Machine-learning estimates, not calculations

Crystal	Theory	Remark	Work of separation W_sep [J/m2]
Im-3m Ra(110) on P42/mnm V8N(100)	surrogate r²SCAN+rVV10	-	1.7
film of CuAu(101) on Si-ended Mo5Si3(110)	surrogate r²SCAN+rVV10	this method has passed no lab check, and failed one on pairs that react	2.6